{"formula": "Ge (111)/NiGa interface", "xc": "ML-r2SCAN with HSE06 band edges", "remark": "this method failed a lab check", "n-SBH [eV]": 0.61}
{"formula": "V3Pd on AlGaSb2(001)", "xc": "ML-r2SCAN with HSE06 band edges", "remark": "this method failed a lab check", "n-SBH [eV]": 0.56}
{"formula": "RhIn on F-terminated diamond(111)", "xc": "ML-r2SCAN with HSE06 band edges", "remark": "this method failed a lab check", "n-SBH [eV]": 0.81}
{"formula": "Si (100)/Pd3Sn interface, with segregated Se", "xc": "ML-r2SCAN with HSE06 band edges", "remark": "this method failed a lab check", "n-SBH [eV]": 0.43}
{"formula": "Cd2SeTe (001)/Au3Zn interface", "xc": "ML-r2SCAN with HSE06 band edges", "remark": "this method failed a lab check", "n-SBH [eV]": 0.10}
{"formula": "Ga2AsSb (001)/ScAg interface", "xc": "ML-r2SCAN with HSE06 band edges", "remark": "this method failed a lab check", "n-SBH [eV]": -0.14}
{"formula": "Si (110)/YB2 interface, with segregated Zn", "xc": "ML-r2SCAN with HSE06 band edges", "remark": "this method failed a lab check", "n-SBH [eV]": 0.51}
{"formula": "AlGaN2 (0001)/LaCu2 interface", "xc": "ML-r2SCAN with HSE06 band edges", "remark": "this method failed a lab check", "n-SBH [eV]": 1.07}
{"formula": "Rh2Sn on 4H-SiC(0001)", "xc": "ML-r2SCAN with HSE06 band edges", "remark": "this method failed a lab check", "n-SBH [eV]": 1.42}
{"formula": "SiGe (110)/Yb3Si5 interface", "xc": "ML-r2SCAN with HSE06 band edges", "remark": "this method failed a lab check", "n-SBH [eV]": 0.66}
{"formula": "Ni3Sn4 on Ge(110)", "xc": "ML-r2SCAN with HSE06 band edges", "remark": "this method failed a lab check", "n-SBH [eV]": 0.63}
{"formula": "ScPd on 3C-SiC(110)", "xc": "ML-r2SCAN with HSE06 band edges", "remark": "this method failed a lab check", "n-SBH [eV]": 0.64}